Task: estimate the ML-r2SCAN result for MgMoB₄ (P6/mmm, #191).
Answer: bulk modulus divided by modulus of rigidity 1.146

Task: estimate the ML-r2SCAN result for LaIrAl₆ (P4/mmm, #123).
Answer: bulk modulus divided by modulus of rigidity 1.72

Task: estimate the ML-r2SCAN+U result for ZnFeTi₂O₆ (C2/c, #15).
Answer: bulk modulus divided by modulus of rigidity 2.98

Task: estimate the ML-r2SCAN result for ordered ZrRh₂Sb₁.₅As₀.₅ (P-4m2, #115).
Answer: bulk modulus divided by modulus of rigidity 3.96

Q: What does ML-r2SCAN give for LuCoGe (P-62m, #189)?
A: The bulk modulus divided by modulus of rigidity is 1.50.

Task: estimate the ML-r2SCAN result for Y2NiIrB2Al2 (P-4m2).
Answer: bulk modulus divided by modulus of rigidity 1.79

Task: estimate the ML-r2SCAN result for PrAlSi (I4₁md, #109).
Answer: bulk modulus divided by modulus of rigidity 1.34

Task: estimate the ML-r2SCAN result for Ti₄Pt₃Cu₄ (Immm, #71).
Answer: bulk modulus divided by modulus of rigidity 2.68

Q: What does ML-r2SCAN give for SrMg2In2 (P-3m1)?
A: The bulk modulus divided by modulus of rigidity is 1.61.

Q: What does ML-r2SCAN give for Sr₃Al₇Fe₁₅Au₁₄ (C2/m, #12)?
A: The bulk modulus divided by modulus of rigidity is 2.74.

Task: estimate the ML-r2SCAN result for ordered AlAs₀.₅P₀.₅ (I-42d, #122).
Answer: bulk modulus divided by modulus of rigidity 1.72

Task: estimate the ML-r2SCAN result for Mg₅(BSe₃)₃F (Pnma, #62).
Answer: bulk modulus divided by modulus of rigidity 1.82

Q: What does ML-r2SCAN give for Sc4ZrBiN (Cmcm)?
A: The bulk modulus divided by modulus of rigidity is 1.92.

Task: estimate the ML-r2SCAN+rVV10 result for Ba2BiInS5 (Cmc21).
Answer: bulk modulus divided by modulus of rigidity 1.95

Q: What does ML-r2SCAN give for GeTaO₄ (Pnna, #52)?
A: The bulk modulus divided by modulus of rigidity is 2.22.

Task: estimate the ML-r2SCAN result for SrCa₄Si₁₃Pd₃ (Pmmm, #47).
Answer: bulk modulus divided by modulus of rigidity 1.78

Task: estimate the ML-r2SCAN result for Ga₂Co₅Mo₆CN₂ (P4/mmm, #123).
Answer: bulk modulus divided by modulus of rigidity 2.03

Q: What does ML-r2SCAN give for Ca₂YAu₃ (Cmmm, #65)?
A: The bulk modulus divided by modulus of rigidity is 2.52.

Task: estimate the ML-r2SCAN result for Pd5AlPt (P4/mmm).
Answer: bulk modulus divided by modulus of rigidity 3.30

Q: What does ML-r2SCAN give for CoMgRh₄Al₂ (P4/mmm, #123)?
A: The bulk modulus divided by modulus of rigidity is 1.86.

Task: estimate the ML-r2SCAN result for Mg₂CuAl₃ (P6₃/mmc, #194).
Answer: bulk modulus divided by modulus of rigidity 1.85

Task: estimate the ML-r2SCAN+rVV10 result for C6H8ZnN10O4 (C2/c).
Answer: bulk modulus divided by modulus of rigidity 2.52

Q: What does ML-r2SCAN give for CrMn2Co9 (P4/mmm)?
A: The bulk modulus divided by modulus of rigidity is 1.80.

Q: What does ML-r2SCAN give for Ca₄Ag₂Cu (R-3m, #166)?
A: The bulk modulus divided by modulus of rigidity is 2.60.